Formula & Symmetry & Method & E$_{form}$ [eV per atom] \\
\hline
YMo$_2$N$_3$ & #10 & ML-DFT (r2SCAN) & -1.0 \\